ML estimates for materials that may not exist

Task: estimate the ML-r2SCAN meta-GGA result for monoclinic YMgAu4 in C2/m.
Answer: energy of formation -0.68 eV per atom